Surrogate-model predictions

compound  functional  remark  W_sep [J/m^2]
Ta(110) coating on rutile-structured GeO₂(100)  estimated r2SCAN+rVV10  this method failed a lab check: a work of adhesion's change between two substrates  4.3
Fd-3m LaRu2(100) on Fd-3m SrPd2(110)  estimated r2SCAN+rVV10  -  2.7
TbMg(100) on YPt₂(100)  estimated r2SCAN+rVV10  -  3.6
TiSi₂(010) (Cmcm) on HgF₂(111)  estimated r2SCAN+rVV10  this method failed a lab check: work of separation  3.2
Ru₅Si₃(100) on Ir(100)  estimated r2SCAN+rVV10  -  5.4
LaTaO₄(100) on GaP(110)  estimated r2SCAN+rVV10  -  0.9
LaRh₂(100) on HfSi(110)  estimated r2SCAN+rVV10  -  3.7
ThTe(110) on Os(0001)  estimated r2SCAN+rVV10  -  3.1
Sr₃BiN(100) on NaMgF₃(010)  estimated r2SCAN+rVV10  -  1
ZnPdF₆(01-12) on MgTi₂O₅(001)  estimated r2SCAN+rVV10  -  1.1
TaS₂(0001) on Cr(111)  estimated r2SCAN+rVV10  -  2.6
Bi(01-12) on MoP₂(010)  estimated r2SCAN+rVV10  -  1
ScVO₄(100) on Sm₂O₂Te(101)  estimated r2SCAN+rVV10  -  1
TiGe₂(111) on AuSn(10-10)  estimated r2SCAN+rVV10  -  1.3
ZnV₂O₆(10-1) on V₂O₅(001)  estimated r2SCAN+rVV10  -  0.3
Ni₂Si(101) on NiGe(001)  estimated r2SCAN+rVV10  -  2.9
R-3m B13C2(01-12) on Fm-3m ZrO2(110)  estimated r2SCAN+rVV10  this method failed a lab check: work of separation  3.2
ScAs(100) on MgIn₂S₄(100)  estimated r2SCAN+rVV10  this method failed a lab check: work of separation  0.6
β-W(100) on Cu₃NbSe₄(100)  estimated r2SCAN+rVV10  this method failed a lab check: work of separation  2.3
TiTc(111) on cubic CdSe(111)A  estimated r2SCAN+rVV10  this method failed a lab check: work of separation  2.6
F-43m BN(110) on Pnma ScAlO3(001)  estimated r2SCAN+rVV10  -  1.9
Im-3m Mo(100) on P-3m1 MgI2(01-11)  estimated r2SCAN+rVV10  this method failed a lab check: work of separation  1.2
TmTl(111) on ScRh₃(111)  estimated r2SCAN+rVV10  -  3.3
TaN(11-20) (P-6m2) on TiAl₃(001)  estimated r2SCAN+rVV10  -  3.8